| Formula | Symmetry | Functional | Remark | Result |
|---|---|---|---|---|
| a-HfO2 with a Ti3In overlayer | - | ML-r²SCAN | a learned potential made the glass; this method failed a lab check | WF_eff 3.61 eV |
| Rb4Ba6GaI18 | P21/c | ML-r²SCAN | - | optical permittivity ε_opt 3.49 |